Learned estimates of DFT results for real and hypothetical materials (not simulated directly).

Q: What does ML-r²SCAN+rVV10 give for the cesium indium cadmium telluride CsInCdTe3 (Cmcm)?
A: The estimated min. direct gap is 1.14 eV.

Q: What does ML-r2SCAN give for ScB5O10H2 (C2)?
A: The estimated min. direct gap is 5.49 eV.

Q: What does ML-HSE06 give for CuZnBeGaS4 (P2221)?
A: The estimated min. direct gap is 3.22 eV.

Task: estimate the ML-r²SCAN+rVV10 result for Ga6GeAs4S5 (C2).
Answer: estimated min. direct gap 1.30 eV

Task: estimate the ML-HSE06 result for Ba3CdTe4 (P-43m).
Answer: estimated min. direct gap 2.30 eV

Task: estimate the ML-HSE06 result for the cesium copper hafnium selenide CsCuHfSe3 (P21/m).
Answer: estimated min. direct gap 1.17 eV

Task: estimate the ML-r2SCAN result for YRaNaGe3O9 (P212121).
Answer: estimated min. direct gap 4.23 eV

Q: What does ML-r2SCAN give for TaTiSbO6 (P-1)?
A: The estimated min. direct gap is 2.81 eV.

Q: What does ML-r²SCAN+U give for the cesium calcium magnesium fluoride Cs5CaMg4F15 (P-42c)?
A: The estimated min. direct gap is 7.61 eV.

Task: estimate the ML-HSE06 result for ZnLaCa2AsH6 (P4/nmm).
Answer: estimated min. direct gap 1.49 eV

Task: estimate the ML-HSE06 result for the yttrium copper oxide Y2Cu2O5 (Pna21).
Answer: estimated min. direct gap 3.68 eV

Task: estimate the ML-HSE06 result for C14H14MnSe10 (P2/c).
Answer: estimated min. direct gap 1.55 eV

Task: estimate the ML-HSE06 result for CsFrBeCl4 (P21/m).
Answer: estimated min. direct gap 6.68 eV

Task: estimate the ML-HSE06 result for the lithium aluminum indium sulfide Li3Al2InS6 (Cm).
Answer: estimated min. direct gap 3.86 eV

Task: estimate the ML-HSE06 result for Sr3Ca3Lu2Zn3Se12 (P21).
Answer: estimated min. direct gap 2.71 eV

Q: What does ML-r²SCAN+rVV10 give for Cd2TlRbBr4F2 (P21/m)?
A: The estimated min. direct gap is 3.56 eV.

Task: estimate the ML-GW (G0W0@r²SCAN) result for KPb2C2O6F (P63/mmc).
Answer: estimated min. direct gap 5.87 eV

Q: What does ML-HSE06 give for the bismuth iron oxide Bi2FeO5 (C2/c)?
A: The estimated min. direct gap is 0.96 eV.

Q: What does ML-r²SCAN+rVV10 give for KBiWSO8 (Cc)?
A: The estimated min. direct gap is 3.94 eV.

Task: estimate the ML-r²SCAN+rVV10 result for the plutonium tin sulfide PuSn2S6 (I212121).
Answer: estimated min. direct gap 0.69 eV

Q: What does ML-HSE06 give for Ca2VO4 (I-42d)?
A: The estimated min. direct gap is 3.18 eV.

Task: estimate the ML-HSE06 result for Mg2MnI6 (R3m).
Answer: estimated min. direct gap 3.84 eV

Task: estimate the ML-HSE06 result for the sodium copper uranium telluride Na3CuU2Te6 (C2/m).
Answer: estimated min. direct gap 1.24 eV

Q: What does ML-HSE06 give for the cesium gallium telluride CsGaTe2 (I-42d)?
A: The estimated min. direct gap is 2.26 eV.

Task: estimate the ML-HSE06 result for Ra13Mn8O30 (P-1).
Answer: estimated min. direct gap 2.37 eV

Task: estimate the ML-r2SCAN result for Si3Tc2W2O17 (P-1).
Answer: estimated min. direct gap 0.60 eV

Task: estimate the ML-HSE06 result for the hafnium uranium lead oxide HfUPb4O10 (R3).
Answer: estimated min. direct gap 2.86 eV

Task: estimate the ML-r²SCAN+rVV10 result for N10H18P2Si (C2/c).
Answer: estimated min. direct gap 4.73 eV

Q: What does ML-HSE06 give for KRbCeSc2Se6 (P21/m)?
A: The estimated min. direct gap is 1.65 eV.

Task: estimate the ML-r²SCAN+rVV10 result for SiSeO4 (P1).
Answer: estimated min. direct gap 4.86 eV

Task: estimate the ML-r2SCAN result for the strontium indium carbide SrIn2C2 (P-3m1).
Answer: estimated min. direct gap 0.70 eV

Q: What does ML-r2SCAN give for KNaGa2O(BO3)2 (P-31c)?
A: The estimated min. direct gap is 4.47 eV.